Estimated by a model fitted to DFT

According to surrogate HSE06, the F–Al complex (F_Si–Al_C) in 4H-SiC (P63mc) (remark: shallow levels aren't counted) has a (+/0) thermodynamic transition level above the valence band edge of 1.27 eV. At the ML-HSE06 level, the Ga–Zn complex (Ga_i–Zn_Ga) in GaAs (remark: shallow levels aren't counted) shows a (2+/0) thermodynamic transition level above the valence band edge of 0.85 eV. According to ML-predicted HSE06, Al on Ga's site next to interstitial Co in wurtzite GaN (P63mc) (remark: shallow levels aren't counted) has a (2+/+) thermodynamic transition level above the valence band edge of 1.34 eV. According to ML-HSE06, the Sn–N complex (Sn_Hf–N_O) in monoclinic HfO2 (P21/c) (remark: shallow levels aren't counted) has a (2+/−) thermodynamic transition level above the valence band edge of 1.74 eV. According to ML-predicted HSE06, the Zn–Zn complex (Zn_Si–Zn_Si) in HfSiO4 (I41/amd) (remark: shallow levels aren't counted) has a (3−/4−) thermodynamic transition level above the valence band edge of 2.84 eV. According to ML-predicted HSE06, Ba on Ga's site next to interstitial Cu in beta-Ga2O3 (C2/m) (remark: shallow levels aren't counted) has a (+/0) thermodynamic transition level above the valence band edge of 2.28 eV. At the ML-estimated HSE06 level, the K–La complex (K_i–La_Ti) in rutile TiO2 (P42/mnm) (remark: shallow levels aren't counted) shows a (+/0) thermodynamic transition level above the valence band edge of 0.43 eV. At the estimated HSE06 level, As on O's site next to Sc on Zr's site in monoclinic ZrO2 (P21/c) (remark: shallow levels aren't counted) shows a (4+/2+) thermodynamic transition level above the valence band edge of 2.06 eV. At the ML-estimated HSE06 level, the Li–F complex (Li_i–F_O) in MgO (remark: shallow levels aren't counted) shows a (2+/0) thermodynamic transition level above the valence band edge of 6.13 eV. At the estimated HSE06 level, the Mo–I complex (Mo_In–I_P) in InP (remark: shallow levels aren't counted) shows a (3+/2+) thermodynamic transition level above the valence band edge of 0.41 eV. According to surrogate HSE06, the Zn–O complex (Zn_Si–O_Si) in zinc-blende Si0.5Ge0.5 (F-43m) (an ordered alloy) (remark: shallow levels aren't counted) has a (−/2−) thermodynamic transition level above the valence band edge of 0.92 eV. At the ML-predicted HSE06 level, a vanadium interstitial complexed with Ga substituting for Al in AlN (remark: shallow levels aren't counted) shows a (3+/2+) thermodynamic transition level above the valence band edge of 1.55 eV. At the surrogate HSE06 level, Be on Al's site next to Ti on Al's site in alpha-Al2O3 (R-3c) (remark: shallow levels aren't counted) shows a (+/0) thermodynamic transition level above the valence band edge of 0.69 eV. At the ML-predicted HSE06 level, the H–Be complex (H_i–Be_Al) in rhombohedral AlLaO3 (R-3c) (remark: shallow levels aren't counted) shows a (2+/+) thermodynamic transition level above the valence band edge of 0.4 eV. According to estimated HSE06, the Ti–Ag complex (Ti_Hf–Ag_Zr) in ordered Hf0.5Zr0.5O2 (Pc) (an ordered alloy) (remark: shallow levels aren't counted) has a (−/2−) thermodynamic transition level above the valence band edge of 1.57 eV. According to surrogate HSE06, Be on C's site next to interstitial Co in C (Fd-3m) (remark: shallow levels aren't counted) has a (+/0) thermodynamic transition level above the valence band edge of 0.73 eV.